Properties predicted by machine learning (not simulated directly)

Calculations on a neutral N vacancy in Y4ScN5 (I4/m) (N-rich) with ML-r²SCAN yield a defect formation enthalpy ΔHf of 2.8 eV.